* Ag2ZnMnTe4 (I-42m): ML-r2SCAN+rVV10 spectral reflectance R(λ) at 450 nm 27.8 %